Output of a DFT surrogate for known or invented materials (not calculations).

ML-r2SCAN+rVV10 predicts that Ca2P2O7 (space group Pbcn, no. 60) has a predicted band-gap energy of 6.13 eV.
ML-r2SCAN+rVV10 gives amorphous Nb66Si34 oxide (remark: a learned potential made the glass) a tensile modulus of 60 GPa.
ML-r2SCAN meta-GGA predicts that the (10-1) surface of AgBiMnSiO6 (space group P21) has a surface energy γ of 0.83 J/m2.
ML-r2SCAN meta-GGA gives Mn and Ni on each other's sites in NiMnGe (space group P-62m, no. 189) (charge: 0) a swap energy ΔE_swap for two nearby atoms of 0.75 eV.